Estimates, from a fitted model

Students should remember that BaZr0.84Bi0.001O3.159 has an ML-estimated energy gap of 3.7 eV.